LiMn2F6 (C2/m)
functional: ML-r2SCAN meta-GGA
estimated V(∂Eg^dir/∂V): 0.59 eV

In₂Mn₂MgO₈ (Amm2)
functional: ML-r²SCAN+U
estimated V(∂Eg^dir/∂V): -3.96 eV

C₂H₄LiO₅As (P2₁/c)
functional: ML-r²SCAN+rVV10
estimated V(∂Eg^dir/∂V): 0.41 eV

Zr₆MnO₁₃ (I-42m)
functional: ML-r²SCAN+U
estimated V(∂Eg^dir/∂V): 4.34 eV

TcZnMn₂F₁₁ (R-3)
functional: ML-r²SCAN+U
estimated V(∂Eg^dir/∂V): 0.36 eV

MnCu₂GeSe₃S (Cm)
functional: ML-r2SCAN meta-GGA
estimated V(∂Eg^dir/∂V): -2.81 eV

Ge₂₀H₁₆Cd₂N₁₀O₁₆ (Pna2₁)
functional: ML-r²SCAN+rVV10
estimated V(∂Eg^dir/∂V): 1.13 eV

WMoMg₂O₈ (C2/c)
functional: ML-r²SCAN+U
estimated V(∂Eg^dir/∂V): 0.09 eV

Nb2Ir2YSb (I-42d)
functional: ML-r2SCAN meta-GGA
estimated V(∂Eg^dir/∂V): 0.73 eV

V₃Ca₅O₁₂Cl (Cc)
functional: ML-r2SCAN meta-GGA
estimated V(∂Eg^dir/∂V): -0.73 eV

CrBaGe₄O₁₀ (P4/ncc)
functional: ML-r²SCAN+U
estimated V(∂Eg^dir/∂V): 1.50 eV

TiNiF₆ (P-1)
functional: ML-r²SCAN+U
estimated V(∂Eg^dir/∂V): 0.27 eV